ML-HSE06 hybrid DFT gives Hf5MoRu4 [R-3m] a predicted band gap of 0.00 eV.

ML-HSE06 hybrid DFT gives KV(AsO₄)₂ [#82] a predicted band gap of 4.09 eV.

ML-HSE06 hybrid DFT gives Ba2AsSe3I [P4/nmm] a predicted band gap of 1.42 eV.

ML-HSE06 hybrid DFT predicts that KTa(PO₄)₂ [#147] has a predicted band gap of 5.27 eV.

ML-QSGW predicts that AcLa2PrBe4O10 [Cc] (remark: 4f levels left out) has a predicted band gap of 7.74 eV.

ML-DD-r2SCANH with spin-orbit coupling gives Ba₂Pd₃O₈ [#12] a predicted band gap of 2.47 eV.

ML-HSE06 hybrid DFT predicts that K₂Zn(SeO₃)₂ [#166] has a predicted band gap of 5.79 eV.

ML-DD-r2SCANH with spin-orbit coupling predicts that Tm₂Se₂S [#109] (remark: 4f levels left out) has a predicted band gap of 2.13 eV.

ML-DD-r2SCANH gives triuranium octoxide [#65] a predicted band gap of 2.73 eV.

an ML model of an optimally tuned hybrid with spin-orbit coupling gives Na₄Ag₂Se₃S₉ [#15] a predicted band gap of 2.29 eV.

ML-HSE06 hybrid DFT gives Ho₂Cu₃ScO₆ [#193] (remark: 4f levels left out) a predicted band gap of 3.93 eV.

ML-HSE06 hybrid DFT gives FrCs₂Al₅Ag₃Sb₆P [#5] a predicted band gap of 1.12 eV.

ML-HSE06 hybrid DFT predicts that KBaP [#189] has a predicted band gap of 1.40 eV.

ML-HSE06 hybrid DFT predicts that RbBaY(BO₃)₂ [#160] has a predicted band gap of 5.58 eV.

ML-HSE06 hybrid DFT predicts that LaBiSbO₆ [#2] has a predicted band gap of 2.11 eV.

ML-HSE06 hybrid DFT predicts that K₂Se₃O₆ [#2] has a predicted band gap of 4.26 eV.